Learned estimates of DFT results for materials that may not exist:

crystal  theory  remark  work of separation [J/m^2]
Cu<sub>3</sub>Sn(100) (Pmmn)/K<sub>2</sub>PtS<sub>2</sub>(011) (Immm) interface, coincidence cell 2  ML-r2SCAN+rVV10  this method failed a lab check  0.51
VH<sub>2</sub>(111) (Fm-3m)/RbSmO<sub>2</sub>(10-14) (R-3m) interface  ML-r2SCAN+rVV10  this method failed a lab check  0.71
SnO<sub>2</sub>(100) (P4<sub>2</sub>/mnm)/BaAu<sub>2</sub>O<sub>4</sub>(110) (I4<sub>1</sub>/a) interface  ML-r2SCAN+rVV10  this method failed a lab check  1.44
WSe<sub>2</sub>(0001) (P6<sub>3</sub>/mmc)/BaTiO<sub>3</sub>(110) (P4mm) interface, coincidence cell 3  ML-r2SCAN+rVV10  this method failed a lab check  0.33
Fm-3m RbI(100) on P-4m2 InGaSb2(001) [zincblende (100)]  ML-r2SCAN+rVV10  this method failed a lab check  0.31
TiSb<sub>2</sub>(112) (I4/mcm)/GaS(0001) (P6<sub>3</sub>/mmc) interface  ML-r2SCAN+rVV10  this method failed a lab check  0.26
Ag<sub>3</sub>Sn(100) (Pmmn)/Li<sub>3</sub>TaO<sub>4</sub>(001) (C2/c) interface  ML-r2SCAN+rVV10  this method failed a lab check  0.60
TbHg(110) (Pm-3m)/As<sub>2</sub>Te<sub>3</sub>(001) (C2/m) interface  ML-r2SCAN+rVV10  this method failed a lab check  1.95
CrI<sub>3</sub>(0001) (R-3)/CuBSe<sub>2</sub>(101) (I-42d) interface, coincidence cell 2  ML-r2SCAN+rVV10  this method failed a lab check  0.30
Na(110) (Im-3m)/NdGaO<sub>3</sub>(110) (Pnma) interface  ML-r2SCAN+rVV10  this method failed a lab check  1.18
P31c Si3N4(10-10) on Pm-3m MgAg(110)  ML-r2SCAN+rVV10  this method failed a lab check  2.35
ZrS<sub>2</sub>(0001) (P-3m1)/Na(110) (Im-3m) interface  ML-r2SCAN+rVV10  this method failed a lab check  1.14
P-43m Cu3NbS4(110) on Fm-3m Cs2ZrCl6(100)  ML-r2SCAN+rVV10  this method failed a lab check  0.45
Pnma PtSi(011) on R-3m Ba2NF(01-12), fit 2  ML-r2SCAN+rVV10  this method failed a lab check  1.49
Cr(111) (Im-3m)/V<sub>3</sub>Sn(111) (Pm-3n) interface  ML-r2SCAN+rVV10  this method failed a lab check  5.01
Fe<sub>2</sub>O<sub>3</sub>(0001) (R-3c)/V<sub>2</sub>O<sub>5</sub>(001) (P2<sub>1</sub>/m) interface  ML-r2SCAN+rVV10  this method failed a lab check  0.70
MnPd(110) (P4/mmm)/Ni<sub>3</sub>P(110) (I-4) interface  ML-r2SCAN+rVV10  this method failed a lab check  2.91
ScGe(111) (Cmcm)/SiC<sub>2</sub>N<sub>4</sub>(100) (Pn-3m) interface  ML-r2SCAN+rVV10  this method failed a lab check  1.27
ZnGeAs<sub>2</sub>(100) (I-42d)/Sb<sub>2</sub>Te<sub>2</sub>Se(0001) (R-3m) interface  ML-r2SCAN+rVV10  this method failed a lab check  0.34
WC(10-10) (P-6m2)/Zn<sub>2</sub>SiO<sub>4</sub>(11-20) (R-3) interface  ML-r2SCAN+rVV10  this method failed a lab check  1.19
TiAlN<sub>2</sub>(001) (P4/mmm) [rock salt (100)]/HoHg(110) (Pm-3m) interface  ML-r2SCAN+rVV10  this method failed a lab check  1.93
F-43m ZnS(110) on R-3m CdCN2(11-20)  ML-r2SCAN+rVV10  this method failed a lab check  0.77
Pm-3m NdHg(111) on Pm-3n Mo3Ga(111)  ML-r2SCAN+rVV10  this method failed a lab check  3.35
Mo(110) (Im-3m)/YPO<sub>4</sub>(110) (I4<sub>1</sub>/amd) interface  ML-r2SCAN+rVV10  this method failed a lab check  1.17